Within ML-r2SCAN meta-GGA, Ca-doped Cu at 750 K is found to have a free energy of segregation to grain boundaries of -1.34 eV.

Bi-doped Ru at 650 K was studied in ML-r2SCAN meta-GGA, where its free energy of segregation to grain boundaries equals -1.04 eV.

Hf-doped Pd at 750 K was studied in ML-r2SCAN meta-GGA, where its free energy of segregation to grain boundaries equals 0.00 eV.

K-doped Ag at 650 K was studied in ML-r2SCAN meta-GGA, where its free energy of segregation to grain boundaries equals -0.81 eV.